Machine-learning estimates, not calculations

surrogate HSE06 predicts that a single Lu atom replacing Hf as a nearest neighbour of N at an interstitial site in monoclinic HfO2 has a reaction energy gain for Lu_Hf(-1) + N_i(+1) → Lu_Hf–N_i(0) of 0.55 eV.